Machine-learning estimates, not calculations

Compound & Theory & W$_{sep}$ [J/m²] \\
\hline
cubic ScSe(100) deposited on monoclinic HfTe$_{3}$(001) & surrogate r2SCAN+rVV10 & 1.16 \\